Estimates, from a fitted model

The room-temperature ML-estimated melting temperature of Hg3Cd2Zn2S7 comes to 1000 K.